# Learned estimates of DFT results for real and hypothetical materials (not simulated directly)

When monoclinic VLuLiOF7 (space group C2) (temperature: 300) is calculated with ML-r2SCAN, the direction-averaged phonon thermal conductivity of the isotopically pure crystal at room temperature from the Boltzmann transport equation with r2SCAN is 1.54 W/(m K).
When rhombohedral GeS2 (space group R-3m) is calculated with ML-r²SCAN+rVV10, the direction-averaged phonon thermal conductivity of the isotopically pure crystal at room temperature from the Boltzmann transport equation with r2SCAN is 9.6 W/(m K).
When Cs2Al2O(OH)6 (space group Aea2) (temperature: 300) is calculated with ML-r2SCAN, the direction-averaged phonon thermal conductivity of the isotopically pure crystal at room temperature from the Boltzmann transport equation with r2SCAN is 0.98 W/(m K).
When triclinic CrMnSrO4 (space group P1) (at T = 300 K) is calculated with ML-r²SCAN+U, the kL (no isotope scattering) is 5.6 W/(m K).
We ran ML-r2SCAN on orthorhombic WNi3O6 (space group Amm2) (at T = 300 K) and found that its kL (no isotope scattering) is 6.3 W/(m K).
We ran ML-r2SCAN on trigonal Zn2CaN2 (space group P-3m1) (temperature: 300) and found that its direction-averaged phonon thermal conductivity of the isotopically pure crystal at room temperature from the Boltzmann transport equation with r2SCAN is 10.0 W/(m K).
When cubic Sn5Mg6P12 (space group I-43m) (temperature: 300) is calculated with ML-r2SCAN, the direction-averaged phonon thermal conductivity of the isotopically pure crystal at room temperature from the Boltzmann transport equation with r2SCAN is 7.3 W/(m K).
We ran ML-r2SCAN on LiAl3P2S2 (space group P-4m2) and found that its direction-averaged phonon thermal conductivity of the isotopically pure crystal at room temperature from the Boltzmann transport equation with r2SCAN is 37 W/(m K).
When hexagonal InMg3N3 (space group P63/m) (at T = 300 K) is calculated with ML-r2SCAN, the kL (no isotope scattering) is 7.4 W/(m K).
When Al2AsP (space group I-42d) is calculated with ML-r²SCAN+rVV10, the direction-averaged phonon thermal conductivity of the isotopically pure crystal at room temperature from the Boltzmann transport equation with r2SCAN is 52 W/(m K).
When triclinic VO(SO4)·6H2O (space group P-1) (at T = 300 K) is calculated with ML-r²SCAN+U, the kL (no isotope scattering) is 1.87 W/(m K).
When monoclinic Be2CdTe3 (space group Cc) is calculated with ML-r²SCAN+rVV10, the direction-averaged phonon thermal conductivity of the isotopically pure crystal at room temperature from the Boltzmann transport equation with r2SCAN is 8.1 W/(m K).